Neural-network predictions for real and hypothetical materials (not first-principles results).

* Li-doped Cu at 650 K: ML-r²SCAN ΔG_seg (bulk → GB) -0.24 eV
* CdS0.4375Se0.5625/GaSb on InP(110): ML-HSE06+SOC (remark: this method failed a lab check) valence-band offset (CdS0.4375Se0.5625 minus GaSb) -1.83 eV
* β-gallia-structured gallium oxide (100) covered by ruthenium(0001): ML-r²SCAN+rVV10 (remark: this method failed a lab check) interface separation energy 1.14 J/m^2
* ordered Al1.75Ga0.25FeS4 (P2_1/m): ML-r²SCAN and HSE06 static relative permittivity 10.9
* calcium stannate/strontium titanate, coherently strained to (001)-oriented Sr0.5Pb0.5Hf0.5Ti0.5O3: an ML model of a dielectric-dependent hybrid+SOC (remark: this method failed a lab check) valence-band offset (CaSnO3 minus SrTiO3) -1.11 eV
* La2MgPtO6 (C2/m): ML-r²SCAN predicted bandgap energy 2.57 eV
* amorphous La0.9Al0.1O1.5 on 4H-SiC: ML-r²SCAN with hybrid band edges (remark: a learned potential made the glass; this method failed a lab check) electron tunneling barrier 0.33 eV
* In3Ni8Rh (Pmm2), Ni migration by the vacancy mechanism, path: the easiest: ML-r²SCAN on a learned potential's paths migration energy ΔE_m 1.01 eV